Estimated by a model fitted to DFT

| crystal | space group | system | theory | remark | result |
|---|---|---|---|---|---|
| sinoite (disilicon dinitride oxide) | - | pair made of interstitial Cr and interstitial H | ML-estimated HSE | shallow levels aren't counted | acceptor ionization energy (0/−) 4.89 eV |
| 4H-silicon carbide | P63mc | pair made of a Ti substitutional on Si and interstitial Be | estimated HSE | shallow levels aren't counted | acceptor ionization energy (0/−) 2.84 eV |
| zinc-blende SiGe | - | pair made of interstitial Be and interstitial F, an ordered alloy | estimated HSE | shallow levels aren't counted | (+/−) level relative to the valence band maximum 0.78 eV |
| zircon-type hafnium orthosilicate | - | pair made of a B substitutional on Hf and interstitial Fe | ML-predicted HSE | shallow levels aren't counted | (3+/2+) level relative to the valence band maximum 0.69 eV |
| rhombohedral lithium tantalate | R3c | diffusion of the S(O)-v(O) complex, 2+ charge state | ML-predicted r²SCAN | - | migration barrier 2.03 eV |
| 2H-molybdenum disulphide | P63/mmc | pair made of an Al substitutional on Mo and a Nb substitutional on Mo | ML-HSE | - | complex binding energy for EF at midgap (positive if bound) -0.63 eV |
| aluminum nitride (AlN) | - | pair made of a Sn substitutional on Al and interstitial Be | surrogate HSE | - | complex binding energy for Sn(Al)• + Be(i)•• -> (Sn(Al)–Be(i))••• (positive if bound) -1.22 eV |
| zinc(II) oxide (ZnO) | - | interstitial P (P(i)) diffusion, 1+ charge state | ML-predicted r²SCAN | - | migration barrier 1.16 eV |
| β-silicon nitride | - | pair made of a missing N atom and interstitial Mn | surrogate HSE | shallow levels aren't counted | (−/2−) level relative to the valence band maximum 4.82 eV |
| rhombohedral LAO | - | pair made of a W substitutional on Al and a Zr substitutional on La | ML-HSE | - | complex binding energy for W(Al)•• + Zr(La)• -> (W(Al)–Zr(La))••• (positive if bound) -0.01 eV |
| β-gallium(III) oxide | C2/m | pair made of a Si substitutional on O and interstitial Li | surrogate HSE | - | complex binding energy for neutral defects (positive if bound) 1.19 eV |
| gallium(III) arsenide (GaAs) | - | pair made of a Ca substitutional on Ga and a missing As atom | ML-estimated HSE | shallow levels aren't counted | (2+/0) level's depth below the conduction band minimum 1.12 eV |